Source of all values: a machine-learned model estimating the named method's output, not calculations or measurements. Some random noise has been added.

System: a ruthenium atom occupying a molybdenum lattice site next to interstitial vanadium in 2H-molybdenum disulfide; functional: surrogate HSE06 hybrid DFT; binding energy of the complex for neutral pair from neutral constituents (positive means attraction): 2.22 eV.
For the Ga-P pair (GaB–PN) in h-BN (P6_3/mmc), surrogate HSE06 hybrid DFT gives the binding energy (positive if they attract) (between neutral defects) as about 1.60 eV.
If surrogate HSE06 hybrid DFT is used for the lithium–phosphorus complex ($\mathrm{Li_{i}}$–$\mathrm{P_{O}}$) in corundum (aluminum(III) oxide), the resulting E$_{bind}$ (neutral pair from neutral constituents, > 0 is attractive) is 4.59 eV.
For H on As's site next to Zr on Ga's site in zinc-blende GaAs (F-43m), the surrogate HSE06 hybrid DFT binding energy (positive if they attract) (between neutral defects) is 1.86 eV.
With surrogate HSE06 hybrid DFT, the binding energy (positive if they attract) (between neutral defects) for the Zn–Mg complex (Zn_Cd–Mg_Cd) in cadmium telluride is about 0.5 eV.
Surrogate HSE06 hybrid DFT binding energy of the complex for neutral pair from neutral constituents (> 0 is attractive) for the complex formed by selenium replacing oxygen and the gold interstitial in ordered Hf0.5Zr0.5O2 (Pc, an ordered alloy): 1.1 eV.
The entry for the Pd_i–Al_i pair in cubic Y2O3 records the surrogate HSE06 hybrid DFT binding energy (positive if they attract) (between neutral defects) as 2.21 eV.
For 1L WS₂ with the N adatom sitting right next to an empty W lattice site, the binding energy (neutral pair relative to its separate neutral parts, positive if bound) at the surrogate HSE06 hybrid DFT level of theory is 1.6 eV.
